Estimated by a model fitted to DFT

Pm-3m TaIr3(111) deposited on P-62m TaN(11-20) / surrogate r2SCAN+rVV10 / interface separation energy: 3.04 J/m^2
I4_1md NbAs(103) deposited on I4_1/a SrZnF4(112) / surrogate r2SCAN+rVV10 (remark: this method failed a lab check: work of separation) / interface separation energy: 0.79 J/m^2
Pm-3m CoAl(110) deposited on P-3m1 Ag2F(10-10) / surrogate r2SCAN+rVV10 / interface separation energy: 2.16 J/m^2
Pnma Nb2C(011) deposited on Pm-3m Ti3AlC(110) / surrogate r2SCAN+rVV10 / interface separation energy: 3.71 J/m^2
P6_3/mmc PtSb(10-10) deposited on F-43m CdS(100) / surrogate r2SCAN+rVV10 (remark: this method failed a lab check: work of separation) / interface separation energy: 0.57 J/m^2
Pm-3m TiRe(110) deposited on Pm-3m AuZn(110) / surrogate r2SCAN+rVV10 / interface separation energy: 4.3 J/m^2
P4/nmm LaOCl(001) on R-3m AgInO2(01-12) / surrogate r2SCAN+rVV10 / interface separation energy: 0.46 J/m^2
baddeleyite-type HfO2(001) covered by Ir(111) / surrogate r2SCAN+rVV10 (remark: this method failed a lab check: a work of adhesion's change between two substrates) / work of interfacial separation per unit area: 1.48 J/m^2
Fm-3m HoS(100) deposited on Pnma SrRuO3(100) / surrogate r2SCAN+rVV10 / interface separation energy: 2.47 J/m^2
Cmcm Zr3AlN(001) deposited on P-3m1 MgBr2(0001) / surrogate r2SCAN+rVV10 (remark: this method failed a lab check: work of separation) / interface separation energy: 0.41 J/m^2
P6_3/mmc C(0001) deposited on R-3m PtCoO2(0001) / surrogate r2SCAN+rVV10 / interface separation energy: 1.44 J/m^2
Pn-3m Ag2O(110) deposited on F-43m YNiBi(110) / surrogate r2SCAN+rVV10 / interface separation energy: 3.65 J/m^2
P-3m1 Sb2Te(0001) deposited on I4/mmm TiAl3(101) / surrogate r2SCAN+rVV10 / interface separation energy: 1.43 J/m^2
P-62m Pd2Ge(10-10) deposited on P6_3/mmc C(0001) / surrogate r2SCAN+rVV10 / interface separation energy: 0.54 J/m^2
R32 Ni3S2(21-31) deposited on Pm-3m FeNi3(110) / surrogate r2SCAN+rVV10 / interface separation energy: 2.69 J/m^2
I4/mcm Fe2B(001) on I41md TaAs(001) / surrogate r2SCAN+rVV10 / interface separation energy: 5.52 J/m^2
I4/mmm TaNi2(001) deposited on Fm-3m Li2Te(111) / surrogate r2SCAN+rVV10 (remark: this method failed a lab check: work of separation) / interface separation energy: 1.22 J/m^2
P4_2/mnm RuO2(100) deposited on R-3m SnSb2Te4(0001) / surrogate r2SCAN+rVV10 (remark: this method failed a lab check: work of separation) / interface separation energy: 0.32 J/m^2
anatase-type TiO2(001) covered by Li(110) / surrogate r2SCAN+rVV10 (remark: this method failed a lab check: a work of adhesion's change between two substrates) / work of interfacial separation per unit area: 2.16 J/m^2
P6_422 TaSi2(10-11) deposited on P6_3/mmc Dy(0001) / surrogate r2SCAN+rVV10 / interface separation energy: 3.25 J/m^2
I-42d AgInTe2(110) deposited on F-43m ZnS(110) / surrogate r2SCAN+rVV10 / interface separation energy: 0.29 J/m^2
P6_3/mmc Mo2GaC(0001) deposited on C2/m TaSb2(001) / surrogate r2SCAN+rVV10 / interface separation energy: 4.45 J/m^2
I4/mmm ZrH2(112) deposited on Fm-3m K2Te(111) / surrogate r2SCAN+rVV10 (remark: this method failed a lab check: work of separation) / interface separation energy: 0.82 J/m^2
Fm-3m Pb(111) on Pnma SrRuO3(010) / surrogate r2SCAN+rVV10 / interface separation energy: 1.55 J/m^2